Machine-learning estimates

We ran ML-r2SCAN+rVV10 on R-3c LaAlO3(0001) on Fm-3m Mg2Sn(111), fit 3 (remark: this method failed a lab check) and found that its work of separation is 1.04 J/m².